Approximate values from a learned model for known or invented materials.

We ran ML-r2SCAN+rVV10 on 2L-Ni3S2 (remark: this method failed a lab check) and found that its work of separation is 0.47 J/m².
We ran ML-r2SCAN+rVV10 with HSE06 band edges on Hf2S(0001) deposited on Ca3SiO(100) (remark: this method failed a lab check) and found that its n-SBH is 0.7 eV.